# Machine-learning estimates for materials that may not exist (not calculations)

ML-DFT (r2SCAN) gives the SrAl2As2O7 (10-10) surface (R32) an ionization potential of 5.90 eV. ML-r2SCAN+U+rVV10 predicts that the MgVP2O7 (001) surface (P-1) has an ionization potential of 4.69 eV. ML-r2SCAN+rVV10 gives the AgInSnTe4 (100) surface (I-4) an ionization potential of 5.32 eV. ML-DFT (r2SCAN) gives the LaSiTe3 (010) surface (P21/c) an ionization potential of 5.29 eV. ML-r2SCAN+rVV10 gives the Li2SrCdI6 (010) surface (P21/c) an ionization potential of 6.56 eV. ML-r2SCAN+rVV10 predicts that the (010) surface of B4C (Cm) has an ionization potential of 5.30 eV. ML-r2SCAN+rVV10 predicts that the Li4CaAs2 (0001) surface (R-3m) has an ionization potential of 3.22 eV. ML-DFT (r2SCAN) predicts that the Cd2SeTe (110) surface (P-4m2) has an ionization potential of 5.73 eV. ML-r2SCAN+rVV10 gives the Sb2As10Te7 (100) surface (P21) an ionization potential of 4.98 eV. ML-r2SCAN+rVV10 gives the KCu3Se2 (0001) surface (P-3m1) an ionization potential of 3.20 eV. ML-r2SCAN+rVV10 predicts that the Al2GeSiTe6 (0001) surface (R-3) has an ionization potential of 5.35 eV. ML-r2SCAN+rVV10 gives the (0001) surface of Cs3KAu2H6 (P-3m1) an ionization potential of 3.15 eV. ML-DFT (r2SCAN) predicts that the (31-3) face of Ta2(PtO3)2(PtO4) (C2/c) has an ionization potential of 6.15 eV. ML-DFT (r2SCAN) gives the SrMg2N2 (01-11) surface (P-3m1) an ionization potential of 2.94 eV. ML-DFT (r2SCAN) predicts that the K3VO4 (111) surface (I-42m) has an ionization potential of 4.06 eV. ML-r2SCAN+rVV10 gives the WMo2Te6 (01-12) surface (P3m1) an ionization potential of 4.89 eV. ML-DFT (r2SCAN) predicts that the ScTaS4 (100) surface (I41md) has an ionization potential of 6.41 eV. ML-DFT (r2SCAN) gives the YMg3BeB27 (201) surface (Cm) an ionization potential of 4.33 eV. ML-r2SCAN+U gives the FeBr2Cl (001) surface (P21/m) an ionization potential of 7.31 eV. ML-DFT (r2SCAN) predicts that the ZnAlSbTe (100) surface (Pmn21) has an ionization potential of 5.17 eV. ML-r2SCAN+rVV10 predicts that the Sr2PdTeO6 (20-1) surface (C2/m) has an ionization potential of 4.22 eV. ML-DFT (r2SCAN) predicts that the (110) surface of KNbO3 (Fmm2) has an ionization potential of 6.47 eV. ML-DFT (r2SCAN) gives the CdCN2 (110) surface (I-42d) an ionization potential of 5.97 eV. ML-DFT (r2SCAN) gives the ZnInAsSe (102) surface (Pca21) an ionization potential of 5.43 eV. ML-r2SCAN+rVV10 gives the Cu2AsP3O4 (100) surface (P21/c) an ionization potential of 5.11 eV. ML-DFT (r2SCAN) gives the Lu2PbO4 (100) surface (Fd-3m) an ionization potential of 4.60 eV. ML-r2SCAN+rVV10 predicts that the (001) surface of Ga3Se2S (Cmcm) has an ionization potential of 5.87 eV. ML-r2SCAN+rVV10 gives the (102) surface of FrMg4P3 (P4/mmm) an ionization potential of 3.83 eV. ML-r2SCAN+rVV10 gives the ReO2F3 (001) surface (Cmce) an ionization potential of 9.55 eV. ML-DFT (r2SCAN) predicts that the Li2AgPaS4 (001) surface (P2/m) has an ionization potential of 4.90 eV. ML-r2SCAN+rVV10 predicts that the SrCeP2 (11-26) surface (R-3m) has an ionization potential of 3.95 eV. ML-r2SCAN+rVV10 predicts that the PtS2 (001) surface (Pbca) has an ionization potential of 5.50 eV.